Approximate values from a learned model for materials that may not exist

Calculations on the Si0.625Ge0.3125Sn0.0625/AlAs interface, strained to Si (001) with ML-HSE06 with spin–orbit coupling (remark: this method failed a lab check) yield a hole barrier from the first layer into the second of 0.7 eV.

With ML-HSE06 with spin–orbit coupling, we obtain for the Al0.875Ga0.125P0.6875Sb0.3125/GaAsP (P content 37.5%) interface, strained to AlAs0.8125P0.1875 (110) (remark: this method failed a lab check) a hole barrier from the first layer into the second of 0.0 eV.

Calculations on Zn0.25Cd0.75S0.5Te0.5/In0.6875Al0.3125As on InAs0.125P0.875(001) with ML-HSE06 with spin–orbit coupling (remark: this method failed a lab check) yield a hole barrier from the first layer into the second of -0.2 eV.

Calculations on the GaN/In0.125Al0.625Ga0.25N interface, strained to AlN (0001) with ML-HSE06 with spin–orbit coupling (remark: this method failed a lab check) yield a hole barrier from the first layer into the second of 0.3 eV.

Calculations on the GaAs/In0.1875Ga0.8125As0.1875Sb0.8125 interface, strained to InP (001) with ML-HSE06 with spin–orbit coupling (remark: this method failed a lab check) yield a hole barrier from the first layer into the second of -0.6 eV.

With ML-HSE06 with spin–orbit coupling, we obtain for the AlGaN (Al content 75%)/In0.125Al0.75Ga0.125N interface, strained to Al0.4375Ga0.5625N (0001) (remark: this method failed a lab check) a hole barrier from the first layer into the second of -0.2 eV.

With ML-HSE06 with spin–orbit coupling, we obtain for Al0.875Ga0.125Sb/In0.6875Al0.3125As on GaSb(001) (remark: this method failed a lab check) a hole barrier from the first layer into the second of 0.3 eV.

Calculations on the Hg0.125Zn0.875S0.1875Se0.8125/MgS interface, strained to GaAs (110) with ML-HSE06 with spin–orbit coupling (remark: this method failed a lab check) yield a hole barrier from the first layer into the second of 1.7 eV.